* film of BP (110) (F-43m) on ZrS2 (0001) (P-3m1): ML-r²SCAN+rVV10 with HSE06 band edges valence offset (film less substrate) 0.57 eV
* film of InVO4 (010) (Cmcm) on Ba2ZnN2 (110) (I4/mmm): ML-r²SCAN+rVV10 with HSE06 band edges valence offset (film less substrate) -3.43 eV
* film of Li2O (111) (Fm-3m) on MgB9N (0001) (R-3m): ML-r²SCAN+rVV10 with HSE06 band edges valence offset (film less substrate) -1.83 eV
* film of GeTe (11-20) (R3m) on PbTe (100) (Fm-3m): ML-r²SCAN+rVV10 with HSE06 band edges valence offset (film less substrate) 0.41 eV